# ML estimates for known or invented materials (not simulated directly)

ML-r²SCAN with hybrid band edges predicts that amorphous Si1O1.45N0.36 on monolayer MoSe2 (remark: a learned potential made the glass; this method failed a lab check) has a conduction band offset (barrier for electrons) of 2.40 eV.